Estimated by a model fitted to DFT

Formula, Theory, Remark, Work per unit area to separate the interface into two free surfaces [J m-2]
Pm-3n V3Si (110) grown on Fm-3m ScAs (100), surrogate r2SCAN+rVV10, -, 2.53
Fm-3m Ag(111) on P-6m2 TaN(10-11), surrogate r2SCAN+rVV10, -, 2.87
I4/mcm Zr2Si (211) grown on P-6m2 MoP (10-11), surrogate r2SCAN+rVV10, -, 3.68
P6/mmm ZrB2 (0001) grown on P-6m2 GaSe (0001), surrogate r2SCAN+rVV10, this method failed a lab check: work of separation, 1.67